ML estimates for known or invented materials (not simulated directly)

Calculations on the interface of β-Ga0.5Al1.5O3 with β-Al0.25In0.5Ga1.25O3, strained to β-Al0.5Ga1.5O3 (−201) with an ML model of a dielectric-dependent hybrid + spin-orbit coupling (remark: this method failed a lab check) yield a ΔE_v (β-Al1.5Ga0.5O3 relative to β-Al0.25In0.5Ga1.25O3) of -0.8 eV.
With an ML model of a dielectric-dependent hybrid + spin-orbit coupling, we obtain for the interface of KNbO3 with BiY0.5Ga0.5O3, strained to PbSn0.5Ti0.5O3 (001) (remark: this method failed a lab check) a ΔE_v (KNbO3 relative to BiGa0.5Y0.5O3) of -0.7 eV.
With an ML model of a dielectric-dependent hybrid + spin-orbit coupling, we obtain for the interface of LaSc0.25Ga0.75O3 with Na0.5K0.5SbO3, strained to K0.5Ag0.5TaO3 (001) (remark: this method failed a lab check) a ΔE_v (LaGa0.75Sc0.25O3 relative to K0.5Na0.5SbO3) of 0.5 eV.
With an ML model of a dielectric-dependent hybrid + spin-orbit coupling, we obtain for the interface of CaHfO3 with YIn0.75Sc0.25O3, strained to GdScO3 (001) (remark: this method failed a lab check) a ΔE_v (CaHfO3 relative to YSc0.25In0.75O3) of -0.6 eV.
With an ML model of a dielectric-dependent hybrid + spin-orbit coupling, we obtain for LaScO3/La0.5Y0.5ScO3 on KTa0.75Sb0.25O3(001) (remark: this method failed a lab check) a ΔE_v (LaScO3 relative to La0.5Y0.5ScO3) of 0.0 eV.
Calculations on the interface of β-Al0.25In0.25Ga1.5O3 with β-In0.5Al1.5O3, strained to β-Al0.5Ga1.5O3 (−201) with an ML model of a dielectric-dependent hybrid + spin-orbit coupling (remark: this method failed a lab check) yield a ΔE_v (β-Al0.25In0.25Ga1.5O3 relative to β-Al1.5In0.5O3) of 0.2 eV.
With an ML model of a dielectric-dependent hybrid + spin-orbit coupling, we obtain for the interface of PbGe0.75Hf0.25O3 with AgTaO3, strained to Ca0.5Pb0.5Zr0.5Ge0.5O3 (001) (remark: this method failed a lab check) a ΔE_v (PbHf0.25Ge0.75O3 relative to AgTaO3) of 0.2 eV.
With an ML model of a dielectric-dependent hybrid + spin-orbit coupling, we obtain for the interface of β-Al0.75In0.5Ga0.75O3 with β-AlGaO3, strained to β-Al0.5In0.25Ga1.25O3 (010) (remark: this method failed a lab check) a ΔE_v (β-Al0.75In0.5Ga0.75O3 relative to β-AlGaO3) of 0.0 eV.
With an ML model of a dielectric-dependent hybrid + spin-orbit coupling, we obtain for the interface of NaSbO3 with CaTiO3, strained to LaAlO3 (001) (remark: this method failed a lab check) a ΔE_v (NaSbO3 relative to CaTiO3) of -1.1 eV.
With an ML model of a dielectric-dependent hybrid + spin-orbit coupling, we obtain for K0.5Ag0.5Nb0.75Sb0.25O3/PbSnO3 on BiGaO3(001) (remark: this method failed a lab check) a ΔE_v (K0.5Ag0.5Nb0.75Sb0.25O3 relative to PbSnO3) of -0.3 eV.
Calculations on SrZr0.75Hf0.25O3/BaTiO3 on Ba0.5Ca0.5ZrO3(001) with an ML model of a dielectric-dependent hybrid + spin-orbit coupling (remark: this method failed a lab check) yield a ΔE_v (SrZr0.75Hf0.25O3 relative to BaTiO3) of -0.9 eV.
With an ML model of a dielectric-dependent hybrid + spin-orbit coupling, we obtain for the interface of β-Ga1.5In0.5O3 with β-Al1.25In0.5Ga0.25O3, strained to β-AlIn0.5Ga0.5O3 (010) (remark: this method failed a lab check) a ΔE_v (β-In0.5Ga1.5O3 relative to β-Al1.25In0.5Ga0.25O3) of 0.2 eV.
Calculations on the interface of Na0.5K0.5NbO3 with Sr0.5Ba0.5TiO3, strained to La0.5Bi0.5Al0.75Sc0.25O3 (001) with an ML model of a dielectric-dependent hybrid + spin-orbit coupling (remark: this method failed a lab check) yield a ΔE_v (K0.5Na0.5NbO3 relative to Ba0.5Sr0.5TiO3) of -0.3 eV.
Calculations on Sr0.5Pb0.5Ti0.75Ge0.25O3/LaSc0.25Y0.75O3 on BaTiO3(001) with an ML model of a dielectric-dependent hybrid + spin-orbit coupling (remark: this method failed a lab check) yield a ΔE_v (Sr0.5Pb0.5Ti0.75Ge0.25O3 relative to LaSc0.25Y0.75O3) of 0.9 eV.
Calculations on the interface of NaSbO3 with SrGe0.25Ti0.75O3, strained to SrSnO3 (001) with an ML model of a dielectric-dependent hybrid + spin-orbit coupling (remark: this method failed a lab check) yield a ΔE_v (NaSbO3 relative to SrTi0.75Ge0.25O3) of -0.7 eV.
Calculations on the interface of β-In0.5Al0.5GaO3 with β-AlGaO3, strained to β-Al0.5In0.5GaO3 (001) with an ML model of a dielectric-dependent hybrid + spin-orbit coupling (remark: this method failed a lab check) yield a ΔE_v (β-Al0.5In0.5GaO3 relative to β-AlGaO3) of 0.3 eV.